# Surrogate-model predictions for real and hypothetical materials

Compound	Symmetry	Case	Functional	Remark	Result
monoclinic ZnSr5O6	C2/m, no. 12	interstitial hydrogen atom	an ML model of the study of a defect (r2SCAN, against HSE06's band edges)	further charges may be stable	mid-gap defect formation energy in the most favourable chemical-potential limit 0.3 eV
tetragonal BiCaSe2F	P4/nmm, no. 129	interstitial potassium atom	an ML model of the study of a defect (r2SCAN+rVV10, against HSE06's band edges)	further charges may be stable	mid-gap defect formation energy in the most favourable chemical-potential limit 2.4 eV
orthorhombic As2SnTe2S	Cmc21, no. 36	interstitial hydrogen atom, under the most favorable growth conditions for the defect	ML-r2SCAN+rVV10 with HSE06 band edges	further charges may be stable	midgap formation energy 1.1 eV
monoclinic Ga2Se3	Cc, no. 9	oxygen substituting for selenium, under the most favorable growth conditions for the defect	ML-r2SCAN with HSE06 band edges	further charges may be stable	midgap formation energy 0.7 eV
trigonal ordered CdTe0.5Se0.5	P3m1, no. 156	bromine substituting for selenium, under the most favorable growth conditions for the defect	ML-r2SCAN+rVV10 with HSE06 band edges	further charges may be stable	midgap formation energy 0.0 eV
monoclinic CdAg2GeTeSe3	Cm, no. 8	vanadium substituting for germanium, under the most favorable growth conditions for the defect	ML-r2SCAN+rVV10 with HSE06 band edges	further charges may be stable	midgap formation energy 1.1 eV
monoclinic Ga2Sr3As4	C2/c, no. 15	sodium substituting for strontium, under the most favorable growth conditions for the defect	ML-r2SCAN+rVV10 with HSE06 band edges	further charges may be stable	midgap formation energy -0.2 eV
TiCo2O5	P-421m	interstitial H, in the growth that favours it most	ML-r2SCAN with HSE06 band edges	further charges may be stable	midgap formation energy 0.2 eV
orthorhombic LiSi2N3	Cmc21, no. 36	vanadium substituting for silicon, under the most favorable growth conditions for the defect	ML-r2SCAN with HSE06 band edges	further charges may be stable	midgap formation energy 1.6 eV
o-HfO2	Pca21, no. 29	boron substituting for hafnium	an ML model of the study of a defect (r2SCAN, against HSE06's band edges, with one trapped carrier's self-interaction removed)	further charges may be stable	mid-gap defect formation energy in the most favourable chemical-potential limit 1.9 eV
rhombohedral SnIn4Se8	R3m, no. 160	selenium vacancy	an ML model of the study of a defect (r2SCAN, against HSE06's band edges)	further charges may be stable	mid-gap defect formation energy in the most favourable chemical-potential limit -0.1 eV
CuGeAsS	R3m	interstitial H	an ML model of the study of a defect (r2SCAN, against HSE06's band edges)	further charges may be stable	mid-gap defect formation energy in the most favourable chemical-potential limit 1.6 eV
cubic ordered Zn0.75Hg0.25S	P-43m, no. 215	titanium substituting for zinc, under the most favorable growth conditions for the defect	ML-r2SCAN+rVV10 with HSE06 band edges	further charges may be stable	midgap formation energy 1.2 eV
monoclinic GaYCaGeO6	P21, no. 4	antimony substituting for germanium, under the most favorable growth conditions for the defect	ML-r2SCAN with HSE06 band edges	further charges may be stable	midgap formation energy -0.4 eV
LiTlMoO4	P42cm	Hf on Mo's site	an ML model of the study of a defect (r2SCAN, against HSE06's band edges, with one trapped carrier's self-interaction removed)	further charges may be stable	mid-gap defect formation energy in the most favourable chemical-potential limit 2.5 eV
TmN2	I4/mmm	Si on N's site, in the growth that favours it most	ML-r2SCAN with HSE06 band edges	further charges may be stable	midgap formation energy 4.9 eV
monoclinic ordered CuAlSe1.5S0.5	C2, no. 5	phosphorus substituting for sulfur, under the most favorable growth conditions for the defect	ML-r2SCAN with HSE06 band edges	further charges may be stable	midgap formation energy 0.5 eV
orthorhombic AgYBaSe3	Cmcm, no. 63	iron substituting for yttrium, under the most favorable growth conditions for the defect	ML-r2SCAN+rVV10 with HSE06 band edges	further charges may be stable	midgap formation energy 1.0 eV
monoclinic Cu4TlAsS4	P21, no. 4	copper on the thallium site, under the most favorable growth conditions for the defect	ML-r2SCAN with HSE06 band edges	further charges may be stable	midgap formation energy 0.5 eV
tetragonal SrO	P4/nmm, no. 129	oxygen self-interstitial, under the most favorable growth conditions for the defect	ML-r2SCAN+rVV10 with HSE06 band edges	further charges may be stable	midgap formation energy 1.2 eV
LaCuMgSe3	P21/m	interstitial Se, in the growth that favours it most	ML-r2SCAN+rVV10 with HSE06 band edges	further charges may be stable	midgap formation energy 2.1 eV
tetragonal Li2CN2	I4/mmm, no. 139	zinc substituting for lithium, under the most favorable growth conditions for the defect	ML-r2SCAN with HSE06 band edges	further charges may be stable	midgap formation energy 1.9 eV
cubic CdS	F-43m, no. 216	interstitial iodine atom	an ML model of the study of a defect (r2SCAN, against HSE06's band edges)	further charges may be stable	mid-gap defect formation energy in the most favourable chemical-potential limit 3.1 eV
Ag2In2Se3S	C2	interstitial Cl	an ML model of the study of a defect (r2SCAN+rVV10, against HSE06's band edges)	further charges may be stable	mid-gap defect formation energy in the most favourable chemical-potential limit 1.7 eV